Approximate values: calculated results with some random noise added.

Result for the Cu Σ5(210) grain boundary with substitutional S at the tight site, approximate r2SCAN level, segregation energy per defect: -1.3 eV.
Method: approximate r2SCAN (Ansatz, on a learned potential's structure, mesh ang: 32); property: segregation energy per defect; structure: a Σ13(510) grain boundary in Mo with C for its tight atom; value: -1.5 eV.
With the approximate r2SCAN (Ansatz, on a learned potential's structure, mesh ang: 23) functional, the segregation energy per defect for a Σ3(111) grain boundary in Mo with its tight atom taken out works out to -3.45 eV.
With the approximate HSE06 (VASP, on a learned potential's structure, coarse mesh) functional, the segregation energy per defect for a Σ11(113) grain boundary in Ir with P for its roomy atom works out to about -1.20 eV.
Approximate r2SCAN segregation energy per defect for a Σ3(111) grain boundary in Cu with Si for its roomy atom and its tight atom taken out, in a 3-fold cell: -0.21 eV.
According to approximate r2SCAN, the segregation energy per defect for the Mo Σ17(334) GB with interstitial S at site 3 equals -2.77 eV.
Estimated segregation energy per defect for a (21-30) grain boundary in Ru with its tight atom taken out (approximate r2SCAN (Ansatz, relaxing)): -2.5 eV.
Here the segregation energy per defect for a Σ19(331) iridium grain boundary containing an interstitial oxygen impurity at site 1 is given by approximate r2SCAN (VASP, on a learned potential's structure, cutoff ev: 450, mesh ang: 45) as about -1.5 eV.
At the approximate r2SCAN (Ansatz, relaxing) level, the segregation energy per defect for a Σ27(552) grain boundary in Mo with substitutional S at both the loose and tight sites is about -2.2 eV.
In the case of the Ru grain boundary on (10-15) with interstitial hole 2 occupied by S, the segregation energy per defect from approximate HSE06 (Ansatz, on a learned potential's structure, coarse mesh) is about -2.1 eV.
